- CsTlSiSeS2 [C2/m]: ML-HSE06 predicted band gap E$_g$ 3.08 eV
- Sc$_2$PdZn$_2$ [C2/m, no. 12]: ML-r2SCAN predicted band gap E$_g$ 0.00 eV
- (11$\bar{2}$0) Sc$_2$CoCuSn$_2$ surface [P3m1, no. 156]: ML-r2SCAN surface energy γ 1.42 J/m²
- monolayer MoS$_2$/NbSe$_2$: ML-r2SCAN+rVV10 with HSE06 band edges (remark: this method failed a lab check) E$_c$ − E$_F$ at the interface 1.42 eV
- Pd, dilute Sc impurity: ML-r2SCAN heat of solution with respect to the pure elemental solute -3.69 eV
- Bi$_2$In$_4$S$_9$(100)/AgSbF$_6$(110) junction: ML-r2SCAN+rVV10 with HSE06 band edges hole barrier from the film into the substrate 0.88 eV
- interface between crystalline Zr$_3$AlN$_4$ and a-ZrO$_2$, with 4.5 O/nm² at the interface: ML-r2SCAN (remark: a learned potential made the glass) rigid work of separation 5.50 J/m²
- amorphous SiO2/HfO2 with an oxide layer of 75% Ga and 25% B: ML-r2SCAN (remark: a learned potential made the glass; this method failed a lab check; the HfO2 is largely crystalline) threshold voltage shift 0.097 V
- Sr$_6$Nb$_3$In$_{12}$Pd$_9$Au$_5$ [P$\bar{3}$m1, no. 164]: ML-r2SCAN bulk modulus 78 GPa
- Sr2NaBiO6 [Fm-3m], neutral O vacancy, O-rich: ML-r2SCAN defect formation enthalpy ΔH$_f$ 0.14 eV
- C$_{35}$H$_{33}$NO$_4$S [P1, no. 1]: ML-r2SCAN+rVV10 predicted band gap E$_g$ 3.02 eV
- Mn$_2$BeNb$_2$Cu$_4$Pt$_{18}$ [P4/mmm, no. 123]: ML-r2SCAN bulk modulus 232 GPa
- W(O) alloy at 900 K: ML-r2SCAN free energy of solute segregation to grain boundaries -3.11 eV
- YPO$_4$ [P3$_1$21, no. 152], O$_{i}$ defect: ML-r2SCAN with HSE06 band edges (remark: further charges may be stable) (0/-1) thermodynamic transition level above the valence band edge 3.27 eV
- Ba$_3$SiO [C2/m, no. 12], V$_{O}^{×}$ defect, oxygen chemical potential at its upper limit: ML-r2SCAN defect formation enthalpy ΔH$_f$ 6.40 eV
- Li$_2$O$_2$ [P$\bar{6}$2m, no. 189], Cl$_{O}$ defect: ML-HSE06 (remark: further charges may be stable) (+1/0) thermodynamic transition level above the valence band edge 1.04 eV